Please note that all values here are machine-learned estimates of the indicated method's results, not actual calculations or measurements. Some random noise has been added.

If you need the segregation energy (negative when the best interface site is more stable than a site inside the semiconductor) for In substituting for Si at the Ni3Sb (relaxed from COD 1537947)/Si(001) interface (remark: an idealized interface), surrogate r2SCAN gives -0.77 eV.
In surrogate r2SCAN, the interface segregation energy (lowest-energy interface site minus semiconductor bulk site) associated with substitutional Mg on the Si site at the interface of ZrNi2Ga on SiGe(001) (remark: an idealized interface) is about -1.82 eV.
Modelling Mg at a site normally held by Si at the interface between amorphous Sc0.6La0.4O1.5 and Si(001) (remark: an idealized interface; a learned potential made the glass) with surrogate r2SCAN, one finds that the segregation energy (final minus initial energy as the dopant leaves the semiconductor interior for the best interface site) is about -1.6 eV.
For the interfacial segregation energy (energy at the preferred interface site, taking the semiconductor interior as zero) for the B interstitial at the amorphous HfO2/Ge(001) interface (remark: an idealized interface; a learned potential made the glass), the surrogate r2SCAN value is -5.87 eV.
For Sb on a host lattice site at the plane of contact between Cr3Ga (relaxed from COD 1524415) and Si(110) (remark: an idealized interface), the surrogate r2SCAN segregation energy per atom (most stable interface position minus a position inside the semiconductor) is -0.5 eV.
The surrogate r2SCAN value of the best-site segregation energy for the Sn-on-Si substitution at the buried interface of amorphous Al2Hf2O7-covered Si(001) (remark: an idealized interface; a learned potential made the glass) is 0.2 eV.
For reference, the surrogate r2SCAN segregation energy (best interface site versus semiconductor bulk, negative values favour pile-up) for the Pd interstitial at the WC/Si(001) interface (remark: an idealized interface) is -1.9 eV.
We consider the amorphous HfTiO4/Si(001) interface with one Ni atom in an interstitial position (remark: an idealized interface; a learned potential made the glass), for which the surrogate r2SCAN segregation energy (final minus initial energy as the dopant leaves the semiconductor interior for the best interface site) is 0.44 eV.
We report the surrogate r2SCAN segregation energy (energy change on moving the dopant from inside the semiconductor to its most stable interface site) for Al at a site normally held by Si at the interface of IrSi (MnP type) on SiGe(110) (remark: an idealized interface) as -0.8 eV.
In the case of a single Nb interstitial placed at the V3Si-on-SiGe(001) interface (remark: an idealized interface), the segregation energy (energy change on moving the dopant from inside the semiconductor to its most stable interface site) from surrogate r2SCAN is about -2.45 eV.
For the interfacial segregation energy for the TaB2/SiGe(110) heterointerface hosting Nb at an interstitial site (remark: an idealized interface), the surrogate r2SCAN value is -2.64 eV.
Here the bulk-to-interface transfer energy (dopant energy at the best interface site minus that in the semiconductor) for substitutional In on the Ge site where Zr meets Ge(001) (remark: an idealized interface) is given by surrogate r2SCAN as about -0.8 eV.
The value we adopt for the surrogate r2SCAN minimum segregation energy (interface minus semiconductor interior, at the most favourable site) of vanadium at an interstitial site at the interface of Si(001) with an overlayer of amorphous Tb2O3 (remark: an idealized interface; a learned potential made the glass) is about -3.2 eV.
When an interstitial vanadium atom at the interface that Si(001) forms with amorphous AlO1.29N0.14 (remark: an idealized interface; a learned potential made the glass) is treated with surrogate r2SCAN, the segregation energy (final minus initial energy as the dopant leaves the semiconductor interior for the best interface site) is -0.4 eV.
The surrogate r2SCAN segregation energy (energy change on moving the dopant from inside the semiconductor to its most stable interface site) for a single B atom replacing Si at the SiGe(001) face beneath a layer of Li (remark: an idealized interface) is about -0.8 eV.
Turning to the YSb/Ge(001) heterointerface hosting one Al atom in place of a host Ge atom (remark: an idealized interface), the surrogate r2SCAN dopant segregation energy amounts to -0.9 eV.
At the surrogate r2SCAN level, the segregation energy (best interface site versus semiconductor bulk, negative values favour pile-up) for an extra Sc atom between lattice sites at the buried interface of Ni3Ge-covered Ge(111) (remark: an idealized interface) is -2.8 eV.
